Output of a DFT surrogate for known or invented materials.

Calculations on the Au2Pb/AlGaAs2(001) contact with ML-r²SCAN with HSE06 band edges (remark: this method failed a lab check) yield an n-type Schottky barrier height of 1.13 eV.
Calculations on the Pd3B/c-BN(001) contact with ML-r²SCAN with HSE06 band edges (remark: this method failed a lab check) yield an n-type Schottky barrier height of 3.09 eV.
With ML-r²SCAN with HSE06 band edges, we obtain for the ScRu/β-Ga2O3(-201) contact (remark: this method failed a lab check) an n-type Schottky barrier height of -0.32 eV.
With ML-r²SCAN with HSE06 band edges, we obtain for the ScB12/c-BN(110) contact (remark: this method failed a lab check) an n-type Schottky barrier height of 2.69 eV.